Compound  Symmetry  Functional  Bulk resistivity at room temperature [μΩ cm]
hexagonal gadolinium disilicide (GdSi2)  P6_222  ML-r²SCAN  43